Estimates, from a fitted model

Table. ML-estimated thermal conductivity [W/mK].
GaAgBi2TeSe4: 0.45
KPb2Br5: 0.39
Ag2SiSe3: 0.22
Ca3AlN3: 3.7
Yb2Si3Ag24Se21: 0.27
LaAlS3: 1.7
Ba4.9Tb0.1P3O12F: 1.7
LiY0.3Lu0.7F4: 3.9
Ho1.98Ni0.02S3: 1.7
P-3m1 SbSeS: 1.3
magnesium germanium diarsenide: 8
YbPSe4: 1.5
Al0.49In0.51As: 7.8
YbZn2Bi2: 1.9
Gd2.93Fe5Pb0.07O12: 4.2
TaV3Te10: 1.3
Cs3SbS3: 0.55
CaAl2Ti2H4O10: 2.5
Ga2Ni0.92Cu0.08O4: 6.1
LaMn0.9Cd0.1AsO: 3.9
ScB3P4: 24
SeF6: 1.5
Ni2Sn: 30
EuNi2As4: 5.1
Co3Se8: 4.0
In0.4Yb1.6Si2O7: 3.9
Ca2TeP2O9: 2.2
Fd-3m BaSc2S4: 2.1
CsIn0.8Al0.2Te2: 0.52
Pbam As4BSe8: 1.0
RhSiTe3: 2.2
S3BiSb: 0.79